Rough figures, taken from calculations and perturbed at random.

Approximate r2SCAN+rVV10 with HSE06 band edges | phosphorene on PdSe2 | electron barrier from the lower sheet into the upper | about -0.07 eV
Next is an InSe/Bi<sub>2</sub>Te<sub>2</sub>S heterobilayer, where approximate r2SCAN+rVV10 with HSE06 band edges puts the electron barrier from the lower sheet into the upper at about 0.59 eV.
For reference, the approximate r2SCAN+rVV10 with HSE06 band edges electron barrier from the lower sheet into the upper for a BiOCl/BiITe heterobilayer is -0.17 eV.
With exchange and correlation described by approximate r2SCAN+rVV10 with HSE06 band edges, the electron barrier from the lower sheet into the upper for an InSe/PdSe<sub>2</sub> heterobilayer is -0.7 eV.
Approximate r2SCAN+rVV10 with HSE06 band edges | Mo0.75W0.25Se2 on MoSe2 | electron barrier from the lower sheet into the upper | 0.5 eV
[approximate r2SCAN+rVV10 with HSE06 band edges] The electron barrier from the lower sheet into the upper for a HfNBr/phosphorene heterobilayer is -0.1 eV.
Modelling a SnSe<sub>2</sub>/BiTeCl heterobilayer with approximate r2SCAN+rVV10 with HSE06 band edges, one finds that the electron barrier from the lower sheet into the upper is 0.5 eV.
For an In2Se3-tet/SnSb<sub>2</sub>Te<sub>4</sub> heterobilayer, the approximate r2SCAN+rVV10 with HSE06 band edges electron barrier from the lower sheet into the upper is about 0.77 eV.
The table lists the approximate r2SCAN+rVV10 with HSE06 band edges electron barrier from the lower sheet into the upper for a SnS<sub>2</sub>/BiTeI heterobilayer as -0.13 eV.
Note on a MoSeTe/WSTe heterobilayer: electron barrier from the lower sheet into the upper with approximate r2SCAN+rVV10 with HSE06 band edges is -0.21 eV.
